Estimates, from a fitted model

For each compound: ML-estimated enthalpy of formation [eV atom⁻¹]; ML-estimated atomic volume [Å³ per atom]
KPd5, -0.03 18.0
Rb3B3As2O9, -2.19 15.4
Ca3P2, -1.28 27
HMn2Ge2, -0.10 12.6
Pnma CeSrSe3, -2.08 29
I4/mcm TlBrF4, -1.41 18.4
NF5, -0.68 13.4
Tl2S3, -0.24 26
La3Nb2I19, -1.05 42
MnSb2TeSe3, -0.38 27
Cl4S, -0.30 28
Ti2In2O7, -2.65 11.3
Fm-3 K3FeN6O12, -0.81 13.6
Ti0.4Br0.6H1.5, -0.52 13.8
IrPt3, 0.06 14.7
Sr6OsS4Se4, -1.91 27
MoSeO6, -1.28 13.9
Rb2NdCr3BiO13, -2.07 16.7
AgCB, 0.24 11.2
Ge4S, -0.14 22
Al3Rh, -0.67 15.0
Li3AlSb2, -0.56 22
CsBrCl2, -1.27 35
In2GeI2, -0.36 34
Cs0.99H0.01O1.87, -1.00 25
SnHg7N4Cl6, -0.31 22
F-43m FeN0.273O0.637, -0.99 10.2
In2Pb3O6, -1.43 15.9
MnSi2, -0.28 12.2
PdCl4, -0.41 24
PtB2, -0.08 9.6
LaCo, -0.09 23